Machine-learning estimates, not calculations

ferroelectric orthorhombic hafnia, Hᵢ-K_Hf by ML-HSE06 (remark: shallow levels aren't counted) -> trap level Et − Ev (+2/+1) 0.84 eV
zinc telluride (No. 216), Nᵢ-Feᵢ by surrogate HSE06 (remark: shallow levels aren't counted) -> trap level Et − Ev (0/-1) 1.36 eV